## ordered Hf$_{0.6}$Zr$_{0.4}$Zn$_2$ [R-3m]
ML-r2SCAN results
direction-averaged coefficient of linear thermal expansion (CLTE) at 300 K: 12.0 ppm/°C

## ZrNi$_3$/β-Ga$_2$O$_3$ (100) stack
ML-r2SCAN results
interfacial energy γ: -1.00 J/m²